Estimated by a model fitted to DFT

4H-silicon carbide (space group P6<sub>3</sub>mc, #186), Li<sub>C</sub>-Al<sub>C</sub> complex by ML-predicted DFT-HSE06 -> binding energy (positive if they attract) (Fermi level at the valence band's top) 0.86 eV
c-boron nitride, Si<sub>N</sub>-Nb<sub>B</sub> complex by ML-DFT-HSE06 -> binding energy (positive if they attract) (Nb_B(0) + Si_N(-1) → Nb_B–Si_N(-1)) 1.01 eV
diamond-cubic silicon, diffusion of the Bi<sub>Si</sub>-Va<sub>Si</sub> complex, q = 0 by surrogate DFT-r2SCAN -> migration barrier 1.96 eV
ferroelectric orthorhombic hafnium oxide, O<sub>Hf</sub>-Mg<sub>Hf</sub> complex by surrogate DFT-HSE06 (remark: shallow levels aren't counted) -> transition level above valence band (-3/-4) 3.59 eV
cubic scandium oxide, N<sub>i</sub>-C<sub>O</sub> complex by ML-estimated DFT-HSE06 -> binding energy (positive if they attract) (C_O(0) + N_i(-1) → C_O–N_i(-1)) 2.43 eV
SnO2 (space group P42/mnm), Nb migration by the interstitial mechanism, rutile, charge +2 by ML-estimated DFT-r2SCAN -> migration barrier 1.5 eV
C (space group Fd-3m), O on C's site next to interstitial Ni by ML-predicted DFT-HSE06 -> binding energy (positive if they attract) (Fermi level at mid-gap) 2.72 eV
HfZrO4 (space group Pc), Ca on Hf's site next to Na on Zr's site, an ordered alloy by ML-DFT-HSE06 -> binding energy (positive if they attract) (between neutral defects) 1.08 eV
disilicon dinitride oxide (space group Cmc2<sub>1</sub>, #36), C<sub>i</sub>-Ba<sub>Si</sub> complex by ML-predicted DFT-HSE06 -> binding energy (positive if they attract) (between neutral defects) 3.22 eV
Ge (space group Fd-3m), Cr migration by the interstitial mechanism, diamond-cubic, charge 0 by ML-DFT-HSE06 -> migration barrier 0.64 eV
rhombohedral yttrium oxyfluoride, C hopping between interstitial positions, q = 0 by ML-estimated DFT-r2SCAN -> migration barrier 1.52 eV
quartz (silica) (space group P3<sub>2</sub>21, #154), Nb<sub>Si</sub>-Ga<sub>O</sub> complex by estimated DFT-HSE06 (remark: shallow levels aren't counted) -> transition level below conduction band (+4/+3) 7.02 eV
β-silicon nitride (space group P6<sub>3</sub>/m, #176), Si<sub>i</sub>-Li<sub>i</sub> complex by estimated DFT-HSE06 -> binding energy (positive if they attract) (between neutral defects) 2.38 eV
zincblende gallium arsenide, Na<sub>i</sub>-In<sub>Ga</sub> complex by ML-predicted DFT-HSE06 -> binding energy (positive if they attract) (between neutral defects) 0.04 eV
m-zirconia, N<sub>i</sub>-Sc<sub>Zr</sub> complex by ML-estimated DFT-HSE06 (remark: shallow levels aren't counted) -> transition level above valence band (0/-2) 2.85 eV
zincblende aluminum arsenide (space group F-43m, #216), Nb<sub>Al</sub>-Be<sub>Al</sub> complex by estimated DFT-HSE06 (remark: shallow levels aren't counted) -> transition level above valence band (0/-1) 1.47 eV
wurtzite gallium nitride (space group P6<sub>3</sub>mc, #186), Sc<sub>Ga</sub>-Mo<sub>Ga</sub> complex by ML-estimated DFT-HSE06 (remark: shallow levels aren't counted) -> transition level below conduction band (+2/+1) 1.67 eV
zinc-blende ZnSe (space group F-43m), N on Se's site next to Ti on Zn's site by estimated DFT-HSE06 -> binding energy (positive if they attract) (between neutral defects) 2.4 eV
zincblende zinc sulfide (space group F-43m, #216), Si<sub>Zn</sub>-Sc<sub>Zn</sub> complex by ML-predicted DFT-HSE06 -> binding energy (positive if they attract) (Fermi level at the valence band's top) -0.69 eV
rutile (titanium dioxide), Te<sub>O</sub>-F<sub>O</sub> complex by ML-predicted DFT-HSE06 -> binding energy (positive if they attract) (between neutral defects) 0.2 eV
2H-tungsten disulfide, N<sub>i</sub>-Sb<sub>W</sub> complex by ML-predicted DFT-HSE06 -> binding energy (positive if they attract) (Fermi level at mid-gap) 0.46 eV
orthorhombic yttrium fluoride, Sb hopping between interstitial positions, q = +3 by estimated DFT-r2SCAN -> migration barrier 1.54 eV
zincblende gallium antimonide (space group F-43m, #216), H<sub>i</sub>-C<sub>Sb</sub> complex by surrogate DFT-HSE06 -> binding energy (positive if they attract) (between neutral defects) 2.09 eV
InGaZnO4 (space group P2/m), F on O's site next to Zr on Zn's site, an ordered alloy by ML-DFT-HSE06 -> binding energy (positive if they attract) (Fermi level at mid-gap) -0.69 eV